Rough figures, taken from calculations and perturbed at random

At the approximate HSE06 level, a pair made of a vacant Mo site and a Cl atom occupying a S lattice site (VMo–ClS) in 2H-MoS2 (remark: Cl_S–v_Mo(-3) may not be converged) shows a transition level ε(2−/3−) measured from the VBM of 1.56 eV.
At the approximate HSE06 level, a pair made of a vacant Si site and a B atom occupying a Si lattice site (VSi–BSi) in 4H-SiC (remark: B_Si–v_Si can rearrange into a lower defect) shows a transition level ε(−/2−) measured from the VBM of 1.62 eV.